ML estimates (not simulated directly)

| crystal | space group | case | theory | remark | result |
|---|---|---|---|---|---|
| CdGeAsP | Cc, monoclinic | Mg_Ge, in the growth that favours it most | ML-r2SCAN with HSE06 band edges | further charges may be stable | formation energy with Fermi level in mid gap 1.43 eV |
| Nb2VRu3 | P4/mmm, tetragonal | neutral Va_Nb, Nb-rich | ML-r²SCAN | - | formation energy 1.94 eV |